Estimates for ideal, clean interfaces

formula	method	remark	interfacial work of separation [J m-2]
RuAl(110) coating on Bi2O3(010)	ML-predicted r2SCAN+rVV10	this method failed a lab check: a work of adhesion's change between two substrates	1.18
CsCl-type PrMg(100)/cubic CaO(100)	ML-predicted r2SCAN+rVV10	this method failed a lab check: work of separation	0.7
Ir(001) coating on Ti-terminated Ti2SC(0001)	ML-predicted r2SCAN+rVV10	this method has passed no lab check, and failed one on pairs that react	6.68
CsCl-type TiRe(110)/TiO2(110) [P4_2/mnm]	ML-predicted r2SCAN+rVV10	this method failed a lab check: work of separation	2.46